Machine-learned estimates follow: all values approximate what the named method would give, and none is a calculation or measurement. Some random noise has been added.

The ML-HSE06 functional places the neutral-pair binding energy (positive when the pair is more stable than its separate neutral parts) for a defect pair in germanium with Pd on a host lattice site next to the Co interstitial at 1.6 eV.
In this work, the binding energy (neutral pair relative to its separate neutral parts, positive if bound) for the 1NN complex of interstitial Zr with Sr on the Ge sublattice in Ge at the ML-HSE06 level is 2.4 eV.
We consider a dopant-vacancy complex of composition P2As2V in silicon, for which the ML-HSE06 vacancy-dopant cluster binding energy (amount by which the neutral cluster lies below all its isolated neutral parts) is 6.9 eV.
The entry for interstitial Zn trapped by a vacant site bordered by two B in substitutional positions in Si (remark: all defects neutral) records the ML-HSE06 incremental interstitial binding energy as about 4.36 eV.
What does ML-HSE06 give for the capture energy (drop in energy on adding one neutral interstitial to the neutral cluster) of a cluster of one Se substituted next to a vacancy in silicon with one Mo atom in an interstitial position attached? 3.0 eV.
